Task: estimate the ML-r²SCAN result for Sr2Rh6GaP (space group R-3m, #166).
Answer: K/μ 3.1